Learned estimates of DFT results for real and hypothetical materials (not simulated directly).

Task: estimate the ML-r²SCAN+rVV10 result for the Si-terminated Ti₃SiC₂(0001)/V(110) interface (remark: this method failed a lab check).
Answer: ideal work of separation (W_sep) 5.03 J m-2

Task: estimate the ML-DFT-r2SCAN result for Zr in hcp Co at 450 K.
Answer: free energy change per solute atom on segregation from the bulk to grain boundaries -0.91 eV